Estimates for ideal, clean interfaces

crystal & theory & remark & result \\
\hline
PtCoO₂(112̄0) (R3̄m) grown on Ag₂F(101̄0) (P3̄m1) & ML-estimated r2SCAN+rVV10 & - & work per unit area to separate the interface into two free surfaces 1.64 J/m² \\
Sr-ended orthorhombic perovskite-type SrZrO₃(101) with an Ag(001) overlayer & ML-estimated r2SCAN+rVV10 & this method failed a lab check: a work of adhesion's change between two substrates & reversible work per unit area to separate the interface into two free surfaces 0.74 J/m² \\
Fd-3m LiGa(110) on Pm-3n V3Si(100) & ML-estimated r2SCAN+rVV10 & - & work per unit area to separate the interface into two free surfaces 2.55 J/m² \\
Fd-3m MgCu2(111) on I-42m Cu2ZnSiTe4(001) & ML-estimated r2SCAN+rVV10 & this method failed a lab check: work of separation & work per unit area to separate the interface into two free surfaces 1.34 J/m² \\